Estimated by a model fitted to DFT

1. CoAl(110) covered by Mg(10-10): ML-predicted r2SCAN+rVV10 work of separation 2.3 J/m^2